Approximate values from a learned model for possibly hypothetical materials (not calculations):

Task: estimate the ML-r²SCAN result for orthorhombic Sr$_2$GaSnPd$_6$ (Imma, #74).
Answer: plasmonic quality −ε1/ε2 at 633 nm 0.07

Task: estimate the ML-r²SCAN result for orthorhombic Al$_7$Fe$_5$OsAu$_{13}$ (Immm, #71).
Answer: plasmonic quality −ε1/ε2 at 633 nm 0.37

Task: estimate the ML-r²SCAN result for rhombohedral La$_7$Mg$_2$AgS$_{10}$ (R-3m, #166).
Answer: plasmonic quality −ε1/ε2 at 633 nm 0.09

Q: What does ML-r²SCAN give for Mg6In2Ni9Ir3 (Immm)?
A: The plasmonic quality −ε1/ε2 at 633 nm is 0.44.

Task: estimate the ML-r²SCAN result for orthorhombic Zn$_2$GaAl$_3$ (Cmcm, #63).
Answer: plasmonic quality −ε1/ε2 at 633 nm 1.83

Q: What does ML-r²SCAN give for tetragonal Ba$_2$SrCaMg (P4/mmm, #123)?
A: The plasmonic quality −ε1/ε2 at 633 nm is 1.18.

Task: estimate the ML-r2SCAN+rVV10 result for monoclinic Zr$_6$NAl$_3$C$_8$ (Pm, #6).
Answer: plasmonic quality −ε1/ε2 at 633 nm 0.01

Q: What does ML-r²SCAN give for tetragonal Cu$_5$Ni$_2$Sb$_{10}$ (I4mm, #107)?
A: The plasmonic quality −ε1/ε2 at 633 nm is 0.59.

Q: What does ML-r²SCAN give for triclinic InSiNiPt$_2$Rh (P1, #1)?
A: The plasmonic quality −ε1/ε2 at 633 nm is 0.13.

Task: estimate the ML-r²SCAN result for tetragonal Zn$_8$In (I4/mmm, #139).
Answer: plasmonic quality −ε1/ε2 at 633 nm 4.44

Task: estimate the ML-r²SCAN result for orthorhombic Ti$_5$Zn$_4$CoIr (Cmcm, #63).
Answer: plasmonic quality −ε1/ε2 at 633 nm 0.05

Q: What does ML-r²SCAN give for tetragonal Ca$_8$Cu$_2$NiPt (P422, #89)?
A: The plasmonic quality −ε1/ε2 at 633 nm is 1.04.

Q: What does ML-r²SCAN give for rhombohedral Ga$_3$AgBi$_4$ (R-3m, #166)?
A: The plasmonic quality −ε1/ε2 at 633 nm is 1.00.

Q: What does ML-r²SCAN give for U2OsAl3 (P63/mmc)?
A: The plasmonic quality −ε1/ε2 at 633 nm is 0.01.

Task: estimate the ML-r²SCAN result for AlAgAu2 (P4/m).
Answer: plasmonic quality −ε1/ε2 at 633 nm 0.79

Q: What does ML-r²SCAN give for orthorhombic Au$_6$Zn$_5$Ga (Immm, #71)?
A: The plasmonic quality −ε1/ε2 at 633 nm is 0.89.